The ML-estimated melting point T_m of CdLi$_{3}$ (Fm$\bar{3}$m, #225) is on the order of 584 K. The ML-estimated band gap of Ru0.7Co1.3P2O7 is on the order of 1.33 eV. The ML-estimated volume per atom of Mg$_{2}$O$_{9}$S$_{3}$ is on the order of 12.96 Å³/atom. The ML-estimated high-frequency relative permittivity of I$_{3}$O$_{10}$Rb$_{3}$Zn is on the order of 3.3.